Estimated by a model fitted to DFT

estimated r2SCAN+rVV10 run on Cmce KO(010) on F-43m GaP(110) finished: work of separation = 0.46 J/m²
estimated r2SCAN+rVV10 run on P63/mmc Sc2O2S(0001) on 4H SiC(0001)A finished: work of separation = 3.87 J/m²
estimated r2SCAN+rVV10 run on Cmcm Nb2B3(010) on P-4m2 HgCdTe2(100) [zincblende (110)] (remark: this method failed a lab check: work of separation) finished: work of separation = 2.2 J/m²
estimated r2SCAN+rVV10 run on hexagonal Cr2AlC(0001)/trigonal Cs2PtC2(10-10) (remark: this method failed a lab check: work of separation) finished: work of separation = 0.83 J/m²
estimated r2SCAN+rVV10 run on Cr(110) on Cu2O(111) (cuprite structure) (remark: this method failed a lab check: a work of adhesion's change between two substrates) finished: work of separation = 3.01 J/m²
estimated r2SCAN+rVV10 run on tetragonal Ta2Ni(110)/tetragonal Ba2SnO4(001) (remark: this method failed a lab check: work of separation) finished: work of separation = 2.04 J/m²
estimated r2SCAN+rVV10 run on orthorhombic Pt3Ge2(001)/hexagonal ZnS(10-10) [4H polytype] (remark: this method failed a lab check: work of separation) finished: work of separation = 0.94 J/m²
estimated r2SCAN+rVV10 run on orthorhombic perovskite NaMgF3(101)/anti-Ruddlesden-Popper Na4OI2(001) finished: work of separation = 0.26 J/m²
estimated r2SCAN+rVV10 run on hexagonal ScB2(10-11)/hexagonal Ti(10-10) finished: work of separation = 3.87 J/m²
estimated r2SCAN+rVV10 run on cubic RhSi(100)/L12 Ni3Si(100) finished: work of separation = 5.01 J/m²
estimated r2SCAN+rVV10 run on Pm-3m Sc3InN(100) on I4/mcm RbN3(001) (remark: this method failed a lab check: work of separation) finished: work of separation = 1.91 J/m²
estimated r2SCAN+rVV10 run on Fm-3m Al(111) on I-42d SiO2(100) (remark: this method failed a lab check: work of separation) finished: work of separation = 1.9 J/m²